AuPb3 on a H-terminated diamond(111) substrate by ML-r2SCAN → interface energy per unit area -0.64 J/m²
YZn on an AlGaSb2(110) substrate by ML-r2SCAN → interface energy per unit area -0.65 J/m²